Fe₄W₂TaB₄ (I4/mmm, #139) by ML-DFT (PBEsol) → magnitude of the spin polarization at the Fermi level 0.5 %
HoHfCo4 (F-43m) by ML-r2SCAN meta-GGA (remark: 4f moments left out) → magnitude of the spin polarization at the Fermi level 40.2 %